Crystal, Symmetry, Functional, Energy separation between the two highest valence bands [eV]
Ba2SSe, R-3m, ML-r2SCAN+rVV10, 0.000
C8H11Br2OPtS, P-1, ML-r2SCAN+rVV10, 0.073
SrN2Br2, C2/m, ML-r2SCAN+rVV10, 0.009
CsIr(SeO4)2, C2/m, ML-DFT-r2SCAN, 0.422
Ba3SrB4O10, P1, ML-DFT-r2SCAN, 0.065
Rb3HoGa2Se6, Pm, ML-r2SCAN+rVV10, 0.027
CaMgB2O5, P21/c, ML-DFT-r2SCAN, 0.001
Pr3Sn2S8Br, C2/c, ML-DFT-r2SCAN, 0.006
Li3TaSe3S, F-43m, ML-r2SCAN+rVV10, 0.001
Tb8Sn3N8O6, Pmmn, ML-DFT-r2SCAN, 0.003
Ge7H13F3O5, P21, ML-r2SCAN+rVV10, 0.006
BaCaBiCl7, C2/c, ML-r2SCAN+rVV10, 0.003
MgSiWO6, P-31c, ML-DFT-r2SCAN, 0.000
RbCdBrCl2, Cmcm, ML-r2SCAN+rVV10, 0.004
Ba2Cu2Te2WO4, P-1, ML-r2SCAN+rVV10, 0.264
BaLaBi3OSe6, P21, ML-DFT-r2SCAN, 0.027